Within ML-r²SCAN, orthorhombic LaPdSn6 (Amm2) is found to have a reflectance (650 nm) of 70 %.

Within ML-r²SCAN, tetragonal SrZnS2 (I-42d) (at 300 K) is found to have a median speed (heat carriers) of 2.1 km/s.